Calculated results with some random noise added

{"formula": "baddeleyite-type HfO2", "case": "vacant Hf site immediately neighbouring substitutional S on the O site", "xc": "approximate HSE06", "remark": "the host may rearrange around S_O–v_Hf(+4); S_O–v_Hf can rearrange into a lower defect; the host may rearrange around v_Hf(0)", "pair binding energy at total charge +4 [eV]": 8.26}